At the ML-r2SCAN level, Cd1 K1 Na1 Se2 (space group I-4m2) shows an electronic contribution to the dielectric constant from r2SCAN of 4.75.
According to ML-HSE06, Mn1 O6 Sr2 W1 (space group Fm-3m) has an optical dielectric constant of 4.24.
At the ML-HSE06 level, Cu2 Er3 Ge3 Na3 O18 W1 (space group Ibca) shows an optical dielectric constant of 4.02.
According to ML-HSE06, F6 Mn1 Y1 (space group Fm-3m) has an optical dielectric constant of 2.02.
According to ML-HSE06, C10H10N2 (space group P21) has an optical dielectric constant of 2.91.
According to ML-HSE06, Ca2 Ga1 Lu1 Ni2 O12 Sb2 (space group P-1) has an optical dielectric constant of 3.75.
At the ML-r2SCAN level, F6 In1 Ni1 (space group R-3) shows an electronic contribution to the dielectric constant from r2SCAN of 3.00.
At the ML-r2SCANh level, In1 P1 Se1 Zn1 (space group R3m) shows an optical dielectric constant of 7.47.